Estimated by a model fitted to DFT

1. HfRu(100) (Pm-3m) on MoO2(100) (P21/c): surrogate r2SCAN+rVV10 work of separation 3.48 J/m²
2. RuAl(110) (Pm-3m) on Cu(111) (Fm-3m): surrogate r2SCAN+rVV10 work of separation 3.68 J/m²
3. Au(001) on NbSi2(11−21) (C40 structure): surrogate r2SCAN+rVV10 (remark: this method has passed no lab check, and failed one on pairs that react) work of separation 2.72 J/m²
4. TmMg(110) (Pm-3m) on VRh3(111) (Pm-3m): surrogate r2SCAN+rVV10 work of separation 3.86 J/m²
5. Hf(0001) on C-ended W2C(110) (ζ-Fe2N structure): surrogate r2SCAN+rVV10 (remark: this method has passed no lab check, and failed one on pairs that react) work of separation 4.79 J/m²
6. LaH2(111) (Fm-3m) on Sn(101) (I41/amd): surrogate r2SCAN+rVV10 work of separation 1.47 J/m²
7. SrPd2(100) (Fd-3m) on Li(110) (Im-3m): surrogate r2SCAN+rVV10 work of separation 1.88 J/m²
8. MgB2(10-10) (P6/mmm) on Li2CeP2(0001) (P-3m1): surrogate r2SCAN+rVV10 (remark: this method failed a lab check: work of separation) work of separation 2.02 J/m²
9. Ta2C(0001) (P-3m1) on ScB12(100) (Fm-3m): surrogate r2SCAN+rVV10 work of separation 4.98 J/m²
10. NbN(10-11) (P-6m2) on ZrTe3(10-1) (P21/m): surrogate r2SCAN+rVV10 work of separation 2.46 J/m²
11. Sb(0001) on TiO2(110) (brookite structure): surrogate r2SCAN+rVV10 (remark: this method failed a lab check: a work of adhesion's change between two substrates) work of separation 0.34 J/m²
12. Cmcm TiSi2(001) on P42/mnm MnO2(110): surrogate r2SCAN+rVV10 (remark: this method failed a lab check: work of separation) work of separation 2.52 J/m²